Surrogate-model predictions

{"formula": "film of Nb3B2(100) on Sc3InN(110)", "xc": "estimated r2SCAN+rVV10", "work of separation W_sep [J/m²]": 3.39}
{"formula": "P63/mcm Sc5Si3(10-10) on I41/amd YSi2(001)", "xc": "estimated r2SCAN+rVV10", "work of separation W_sep [J/m²]": 2.67}
{"formula": "film of BaNb7O9(001) on Fe3Al(100)", "xc": "estimated r2SCAN+rVV10", "work of separation W_sep [J/m²]": 2.81}
{"formula": "film of LaPt2(111) on Ba5Nb4O15(0001)", "xc": "estimated r2SCAN+rVV10", "remark": "this method failed a lab check: work of separation", "work of separation W_sep [J/m²]": 2.05}
{"formula": "film of Ti5Si4(100) on MgAl2Se4(0001)", "xc": "estimated r2SCAN+rVV10", "remark": "this method failed a lab check: work of separation", "work of separation W_sep [J/m²]": 0.51}
{"formula": "film of TaN(10-10) (P-62m) on CuSe2(010)", "xc": "estimated r2SCAN+rVV10", "work of separation W_sep [J/m²]": 2.57}
{"formula": "film of NbAs(001) on K2Se3(010)", "xc": "estimated r2SCAN+rVV10", "remark": "this method failed a lab check: work of separation", "work of separation W_sep [J/m²]": 3.02}
{"formula": "C(001) (diamond structure) with an Ag(111) overlayer", "xc": "estimated r2SCAN+rVV10", "remark": "this method failed its lab check", "work of separation W_sep [J/m²]": 1.9}
{"formula": "film of Ir(110) on SnSb2Te4(0001)", "xc": "estimated r2SCAN+rVV10", "remark": "this method failed a lab check: work of separation", "work of separation W_sep [J/m²]": 2.39}
{"formula": "film of AlAs(110) on AlInAs2(001) [zincblende (100)]", "xc": "estimated r2SCAN+rVV10", "work of separation W_sep [J/m²]": 0.82}
{"formula": "I4/mcm Ir3Si(101) on P-3m1 TiSe2(0001)", "xc": "estimated r2SCAN+rVV10", "work of separation W_sep [J/m²]": 1.35}
{"formula": "film of LuMg(110) on Ta2N(0001)", "xc": "estimated r2SCAN+rVV10", "work of separation W_sep [J/m²]": 3.84}
{"formula": "film of NbSe3(10-1) on rhombohedral InSe(0001)", "xc": "estimated r2SCAN+rVV10", "remark": "this method failed a lab check: work of separation", "work of separation W_sep [J/m²]": 0.22}
{"formula": "film of LuS(100) on CoSn2(110)", "xc": "estimated r2SCAN+rVV10", "work of separation W_sep [J/m²]": 1.52}
{"formula": "film of Mo(110) on ScB2(0001)", "xc": "estimated r2SCAN+rVV10", "work of separation W_sep [J/m²]": 6.09}
{"formula": "Pm-3m ScAl3(100) on Pnma BiCuS2(001)", "xc": "estimated r2SCAN+rVV10", "remark": "this method failed a lab check: work of separation", "work of separation W_sep [J/m²]": 1.71}
{"formula": "film of TiW(100) [bcc (100)] on ThSe(100)", "xc": "estimated r2SCAN+rVV10", "work of separation W_sep [J/m²]": 2.03}
{"formula": "film of SrPd5(11-21) on YAlO3(110)", "xc": "estimated r2SCAN+rVV10", "remark": "this method failed a lab check: work of separation", "work of separation W_sep [J/m²]": 1.32}
{"formula": "film of Nb(110) on Ca3BN3(110)", "xc": "estimated r2SCAN+rVV10", "remark": "this method failed a lab check: work of separation", "work of separation W_sep [J/m²]": 2.03}
{"formula": "film of AuSn(10-11) on Nb2B3(010)", "xc": "estimated r2SCAN+rVV10", "work of separation W_sep [J/m²]": 3.01}
{"formula": "film of V3Sn(110) on Ta2N(10-10)", "xc": "estimated r2SCAN+rVV10", "work of separation W_sep [J/m²]": 5.28}
{"formula": "Pbcn Mo2C(010) on P6/mmm LaZn5(0001)", "xc": "estimated r2SCAN+rVV10", "work of separation W_sep [J/m²]": 3.3}
{"formula": "film of PtSb(10-10) on Si(100)", "xc": "estimated r2SCAN+rVV10", "remark": "this method failed a lab check: work of separation", "work of separation W_sep [J/m²]": 1.75}
{"formula": "C2/m TiO(201) on Fm-3m ThSe(100)", "xc": "estimated r2SCAN+rVV10", "work of separation W_sep [J/m²]": 1.69}